nickel monoaluminide (110) on Ca-terminated calcium zirconate (010) / ML-r2SCAN+rVV10 with HSE06 band edges / electron barrier: 1.6 eV
AgMg(110) on yttrium phosphate (100) / ML-r2SCAN+rVV10 (remark: this method failed a lab check) / work of separation: 0.8 J/m²
amorphous Lu0.8Ta0.2O1.7/gallium nitride stack / ML-r2SCAN with hybrid band edges (remark: a learned potential made the glass; this method failed a lab check) / electron barrier: 1.6 eV
tin/zinc oxide (000-1) / ML-r2SCAN / interface energy: 0.7 J/m²